{"compound": "Bi1 Br1 Ca1 O2", "space_group": "Cmcm", "system": "Br on the O site, growth conditions giving the lowest defect formation energy", "method": "ML-r2SCAN with HSE06 band edges", "remark": "further charges may be stable", "ΔHf (EF = E_VBM + Eg/2) [eV]": 2.66}
{"compound": "B6 Ba6 Hf1 Mn1 O18", "space_group": "R-3", "system": "H interstitial, growth conditions giving the lowest defect formation energy", "method": "ML-r2SCAN with HSE06 band edges", "remark": "further charges may be stable", "ΔHf (EF = E_VBM + Eg/2) [eV]": 1.50}
{"compound": "arsenic tritelluride", "space_group": "C2/m", "system": "H interstitial, growth conditions giving the lowest defect formation energy", "method": "ML-r2SCAN+rVV10 with HSE06 band edges", "remark": "further charges may be stable", "ΔHf (EF = E_VBM + Eg/2) [eV]": 1.45}
{"compound": "silicon diselenide", "space_group": "P2_1/c", "system": "Sc incorporated on the Si sublattice, growth conditions giving the lowest defect formation energy", "method": "ML-r2SCAN with HSE06 band edges", "remark": "further charges may be stable", "ΔHf (EF = E_VBM + Eg/2) [eV]": 0.95}
{"compound": "Sr4In2Ge2Te2S7", "space_group": "P-4", "system": "Cd on In's site", "method": "an ML model of the study of a defect (r2SCAN+rVV10, against HSE06's band edges, with one trapped carrier's self-interaction removed)", "remark": "further charges may be stable", "ΔHf of the defect at EF = E_VBM + Eg/2 in its most favorable growth limit [eV]": 0.23}
{"compound": "zinc-blende aluminum nitride", "system": "S incorporated on the N sublattice, growth conditions giving the lowest defect formation energy", "method": "ML-r2SCAN with HSE06 band edges", "remark": "further charges may be stable", "ΔHf (EF = E_VBM + Eg/2) [eV]": 0.52}
{"compound": "yttrium phosphate", "space_group": "I4_1/amd", "system": "Mn incorporated on the Y sublattice, growth conditions giving the lowest defect formation energy", "method": "ML-r2SCAN with HSE06 band edges", "remark": "further charges may be stable", "ΔHf (EF = E_VBM + Eg/2) [eV]": -0.37}
{"compound": "O4 Se1 Te1", "space_group": "Cc", "system": "N incorporated on the Te sublattice, growth conditions giving the lowest defect formation energy", "method": "ML-r2SCAN with HSE06 band edges", "remark": "further charges may be stable", "ΔHf (EF = E_VBM + Eg/2) [eV]": 3.28}
{"compound": "Cd2 Se1 Te2 Zn1", "space_group": "Cmc2_1", "system": "F incorporated on the Te sublattice, growth conditions giving the lowest defect formation energy", "method": "ML-r2SCAN+rVV10 with HSE06 band edges", "remark": "further charges may be stable", "ΔHf (EF = E_VBM + Eg/2) [eV]": 1.31}
{"compound": "Zn2TeSe", "space_group": "Cm", "system": "In on Zn's site, in the growth that favours it most", "method": "ML-r2SCAN+rVV10 with HSE06 band edges", "remark": "further charges may be stable", "ΔHf (EF = E_VBM + Eg/2) [eV]": 0.32}
{"compound": "Mn3ZnTe4", "space_group": "I-42m", "system": "interstitial Ag", "method": "an ML model of the study of a defect (r2SCAN, against HSE06's band edges)", "remark": "further charges may be stable", "ΔHf of the defect at EF = E_VBM + Eg/2 in its most favorable growth limit [eV]": 1.11}
{"compound": "CsSmSiTe4", "space_group": "P212121", "system": "Ca on Sm's site, in the growth that favours it most", "method": "ML-r2SCAN+rVV10 with HSE06 band edges", "remark": "further charges may be stable", "ΔHf (EF = E_VBM + Eg/2) [eV]": 0.13}